According to ML-RPBE, the (0001) surface of Ti10Sb7 [P-31m] has a RPBE adsorption energy of N of -2.15 eV. According to ML-r2SCAN+rVV10, Pnma BaCu2S2(101) on C2/c Ta2O5(111) (remark: this method failed a lab check) has a work per unit area to separate the interface into two free surfaces of 0.97 J m-2. At the ML-r2SCAN+U+rVV10 level, FeCdRb2BrCl8 [Immm] shows an electron effective mass m* of 3.2 m₀. At the ML-HSE06 level, CsY2Li3Te5 [Cmcm] shows an estimated E_gap of 2.10 eV. At the ML-r2SCAN level, Cr2AgK3O8 [C2/c] shows an effective mass (holes) of 9.1 m₀. According to ML-r2SCAN, a (111)-oriented PbAl7Cu24 surface [Fm-3m] has a specific surface energy of 1.40 J m-2. According to ML-r2SCAN+rVV10, V3Ti2KO12 [R-3c] has a modulus of rigidity (G) of 35.6 GPa. At the ML-r2SCAN level, Ca3Pt2 [P4/mbm] shows a modulus of rigidity (G) of 26.4 GPa.